| compound | symmetry | case | theory | remark | result |
|---|---|---|---|---|---|
| sodium chloride (100) on Ag2SiS3(001) | - | - | ML-r²SCAN+rVV10 with HSE06 band edges | - | VBM of NaCl relative to Ag2SiS3 -2.08 eV |
| indium phosphide (110) covered by iron | - | - | ML-r2SCAN | - | interface energy E_int 3.10 J/m² |
| Zn5I2O12 (zinc orthoperiodate) | R-3 | (10-17) slab | an ML model of the study of adsorption in HSE06 (starting from r²SCAN's structures) | - | H adsorption energy (HSE06) -1.32 eV |
| Sn2SiS4 | Pnma | Si-on-Sn antisite | ML-HSE06 | further charges may be stable | (+/0) CTL above the VBM 0.68 eV |
| Sr2CuSe3S9 | P-1 | - | ML-r²SCAN and HSE06 | - | static relative permittivity 10.8 |
| non-crystalline silicon lithium phosphorus oxide (Li/(Si+Li+P) = 0.19, P/(Si+Li+P) = 0.16) | - | - | ML-r²SCAN+rVV10 | a learned potential made the glass | E 60 GPa |
| PtMgH3 | C2/c | - | ML-r2SCAN | - | ion-clamped dielectric constant (r²SCAN) 8.2 |
| Rh2Sb on 3C-SiC(001) | - | - | ML-r²SCAN with HSE06 band edges | this method failed a lab check | φ_Bn 0.78 eV |
| Nb-doped Ru at 650 K | - | - | ML-r2SCAN | - | ΔG_seg at grain boundaries -0.32 eV |
| SnYCsTe3 | P21/m | (001) slab | ML-r2SCAN | - | IP 3.45 eV |
| AlZn2CuSe4 | I-42m | interstitial N | an ML model of the study of a defect (r²SCAN, against HSE06's band edges) | further charges may be stable | E_f(defect) at E_F = (E_V + E_C)/2 for the most favorable chemical potentials 3.91 eV |
| Th5BeAs4 | I4/m | - | ML-HSE06 | - | estimated electronic band gap 0.00 eV |
| non-crystalline S-Ti-Ga (18 at.% Ti and 12 at.% Ga, balance S) | - | - | an ML model of a learned potential | - | volumetric mass density 3.03 g/cc |
| Zn7Ga21Ag22Au | P21/m | - | ML-r2SCAN | - | G-modulus 26.0 GPa |
| Be4Si4SbAs7 | P1 | interstitial H | an ML model of the study of a defect (r²SCAN, against HSE06's band edges) | further charges may be stable | E_f(defect) at E_F = (E_V + E_C)/2 for the most favorable chemical potentials 1.93 eV |
| nickel monoaluminide (110)/1L-phosphorene junction | - | - | ML-r²SCAN+rVV10 | - | work of adhesion W_adh for rigid separation 1.47 J/m² |
| La4Si2O7Te2Se | I41/amd | (101) slab | ML-r2SCAN | - | IP 4.87 eV |
| Cs2TaSI5 | P-1 | - | ML-r²SCAN+rVV10 | - | estimated electronic band gap 1.37 eV |
| NaSc4Tl7Ir3Ru | I41md | - | ML-r2SCAN | - | bulk modulus B_0 73 GPa |
| Ga4PaLaBa2Sb3As5 | C2/c | native As interstitial | ML-HSE06 | further charges may be stable | (+/0) CTL above the VBM 0.32 eV |
| Al0.5Ga0.5As0.3125P0.6875/Al0.1875Ga0.8125As0.3125Sb0.6875 heterojunction, strained to InP (001) | - | - | ML-HSE06 + spin-orbit coupling | this method failed a lab check | VBM of Al0.5Ga0.5As0.3125P0.6875 relative to Al0.1875Ga0.8125As0.3125Sb0.6875 -0.77 eV |
| F-43m GaAs(110) on I-42d AgInS2(110) | - | - | ML-r²SCAN+rVV10 with HSE06 band edges | - | VBM of GaAs relative to AgInS2 0.96 eV |
| AuPtRuTi | I-4m2 | - | ML-r2SCAN | - | bulk modulus B_0 229 GPa |
| RhLaAsO | P4/nmm | - | ML-r2SCAN | - | Drude plasma frequency 3.19 eV |